Estimated by a model fitted to DFT

monoclinic HfO2, one Mn atom in an interstitial position directly beside a single Zr atom replacing Hf; ML-estimated HSE06 (remark: shallow levels aren't counted); E_C − ε(+1/0): 2.28 eV